# Learned estimates of DFT results for possibly hypothetical materials (not first-principles results)

ML-r²SCAN and HSE06 run on hexagonal Gd3MnAlS7 [P6_3] finished: piezoelectric coefficient d33 maximized over crystal orientation = 18.7 pC/N
ML-r²SCAN+rVV10 and r²SCAN run on triclinic Ag2HgGeTeSe3 [P1] finished: piezoelectric coefficient d33 maximized over crystal orientation = 17.9 pC/N
ML-r²SCAN+rVV10 and r²SCAN run on Ag2Ga2SeS3 [C2] finished: piezoelectric coefficient d33 maximized over crystal orientation = 6.5 pC/N
ML-r2SCAN run on HgBeTe2 [I-42d] finished: piezoelectric coefficient d33 maximized over crystal orientation = 1.3 pC/N
ML-r²SCAN+rVV10 and r²SCAN run on KYGeS4 [P21] finished: piezoelectric coefficient d33 maximized over crystal orientation = 4.3 pC/N
ML-r²SCAN+rVV10 and r²SCAN run on Ca2BeAsP [P21] finished: piezoelectric coefficient d33 maximized over crystal orientation = 5.5 pC/N
ML-r²SCAN and HSE06 run on tetragonal LiLaS2 [I-42d] finished: piezoelectric coefficient d33 maximized over crystal orientation = 13.8 pC/N
ML-r²SCAN+U and HSE06 run on rhombohedral InFe3(BO3)4 [R32] finished: piezoelectric coefficient d33 maximized over crystal orientation = 2.8 pC/N
ML-r2SCAN run on monoclinic BaCd3Te4 [Pm] finished: piezoelectric coefficient d33 maximized over crystal orientation = 8.6 pC/N
ML-r2SCAN run on monoclinic CdBa3S4 [Pm] finished: piezoelectric coefficient d33 maximized over crystal orientation = 11.1 pC/N
ML-r²SCAN+rVV10 and r²SCAN run on monoclinic AgMgGaTe3 [Cm] finished: piezoelectric coefficient d33 maximized over crystal orientation = 2.9 pC/N
ML-r2SCAN run on tetragonal RhTaO4 [I4_1md] finished: piezoelectric coefficient d33 maximized over crystal orientation = 2.8 pC/N
ML-r²SCAN+U+rVV10 and HSE06 run on monoclinic GeMoO5 [Cm] finished: piezoelectric coefficient d33 maximized over crystal orientation = 22.2 pC/N
ML-r2SCAN run on monoclinic ordered Mg0.25Cd0.75S [Pm] finished: piezoelectric coefficient d33 maximized over crystal orientation = 8.7 pC/N
ML-r2SCAN run on monoclinic MgCa2O3 [Cc] finished: piezoelectric coefficient d33 maximized over crystal orientation = 9.4 pC/N
ML-r²SCAN+U and HSE06 run on trigonal LiMgFeF6 [P321] finished: piezoelectric coefficient d33 maximized over crystal orientation = 0.3 pC/N